Estimates for ideal, clean interfaces

Calculations on Al(111) on Sn-ended Ti2SnC(0001) (211 MAX structure) with surrogate r2SCAN+rVV10 (remark: this method has passed no lab check, and failed one on pairs that react) yield a W_sep of 1.7 J/m^2.

With surrogate r2SCAN+rVV10, we obtain for B2 ErMg(100) on a hexagonal SrAgP(101̄0) substrate (remark: this method failed a lab check: work of separation) a W_sep of 1.8 J/m^2.

With surrogate r2SCAN+rVV10, we obtain for Ni(111) bonded to MgWO₄(1̄11) (remark: this method failed a lab check: a work of adhesion's change between two substrates) a W_sep of 1.1 J/m^2.

With surrogate r2SCAN+rVV10, we obtain for orthorhombic ZrPtGe(101) on an orthorhombic MoP₂(010) substrate a W_sep of 2.2 J/m^2.

Calculations on tetragonal Hf₃Te₂(001) on a tetragonal NbAs(001) substrate with surrogate r2SCAN+rVV10 yield a W_sep of 1.8 J/m^2.

With surrogate r2SCAN+rVV10, we obtain for β-Mo₂N(001) on a hexagonal Re(0001) substrate a W_sep of 4.2 J/m^2.

With surrogate r2SCAN+rVV10, we obtain for P63/mmc MoSe2(0001) on C2/m NiPS3(001) a W_sep of 0.3 J/m^2.

With surrogate r2SCAN+rVV10, we obtain for delafossite PtCoO₂(112̄0) on a hexagonal TaB₂(0001) substrate a W_sep of 4.2 J/m^2.

With surrogate r2SCAN+rVV10, we obtain for CuAu(101) bonded to TaC(110) (remark: this method has passed no lab check, and failed one on pairs that react) a W_sep of 3.5 J/m^2.

With surrogate r2SCAN+rVV10, we obtain for tetragonal Ti₂N(111) on a tetragonal BaAu₂O₄(112) substrate (remark: this method failed a lab check: work of separation) a W_sep of 5.8 J/m^2.

Calculations on monoclinic CuAl(001) on a half-Heusler LiAlSi(110) substrate with surrogate r2SCAN+rVV10 (remark: this method failed a lab check: work of separation) yield a W_sep of 2.1 J/m^2.

Calculations on Al₃Sc(111) bonded to LiCl(001) with surrogate r2SCAN+rVV10 (remark: this method failed a lab check: a work of adhesion's change between two substrates) yield a W_sep of 0.3 J/m^2.

With surrogate r2SCAN+rVV10, we obtain for pyrite-type RuTe₂(110) on an orthorhombic CaSc₂O₄(001) substrate a W_sep of 0.7 J/m^2.

Calculations on monoclinic NbTe₂(101̄) on a hexagonal Pd₂Si(112̄1) substrate with surrogate r2SCAN+rVV10 yield a W_sep of 0.8 J/m^2.

Calculations on monoclinic Pd₇Se₂(100) on an orthorhombic NiSi(011) substrate with surrogate r2SCAN+rVV10 yield a W_sep of 3.4 J/m^2.

Calculations on CuZn(110) bonded to MoO₂(100) with surrogate r2SCAN+rVV10 (remark: this method has passed no lab check, and failed one on pairs that react) yield a W_sep of 1.4 J/m^2.

With surrogate r2SCAN+rVV10, we obtain for bcc Mo(110) on a rhombohedral RbHoSe₂(101̄4) substrate (remark: this method failed a lab check: work of separation) a W_sep of 1.4 J/m^2.

With surrogate r2SCAN+rVV10, we obtain for Cmcm HfGe2(021) on Cmcm BaPd(111) a W_sep of 1.8 J/m^2.

Calculations on cubic Nb₃Al₂C(100) on an orthorhombic LiC(011) substrate with surrogate r2SCAN+rVV10 (remark: this method failed a lab check: work of separation) yield a W_sep of 1.7 J/m^2.

Calculations on R3m NiS(11-20) on R-3m LiPb(10-11) with surrogate r2SCAN+rVV10 yield a W_sep of 1.7 J/m^2.

With surrogate r2SCAN+rVV10, we obtain for orthorhombic Cu₂CdGeS₄(010) on a cubic ZnS(111)A substrate a W_sep of 0.5 J/m^2.

Calculations on tetragonal TaTe₄(100) on a tetragonal CaO₂(001) substrate with surrogate r2SCAN+rVV10 (remark: this method failed a lab check: work of separation) yield a W_sep of 0.3 J/m^2.

With surrogate r2SCAN+rVV10, we obtain for trigonal Co₂AlSi₂(112̄0) on an orthorhombic Ca₃SiO(001) substrate (remark: this method failed a lab check: work of separation) a W_sep of 1.6 J/m^2.

With surrogate r2SCAN+rVV10, we obtain for Al(001) bonded to InTaO₄(010) (remark: this method failed a lab check: a work of adhesion's change between two substrates) a W_sep of 1.7 J/m^2.